Estimates from a network trained on simulations for known or invented materials:

At the ML-r2SCAN+rVV10 level, Ba3AuI5 in P-6m2 shows a bulk modulus B of 22.7 GPa.
According to ML-r2SCAN+rVV10, K2CeS3 in C2/m has a bulk modulus B of 36.3 GPa.
According to ML-DFT-r2SCAN, NH4GeAlO4 in Pna21 has a bulk modulus B of 48.0 GPa.
At the ML-r2SCAN+rVV10 level, Cs3TaTeS3 in Pnma shows a bulk modulus B of 15.1 GPa.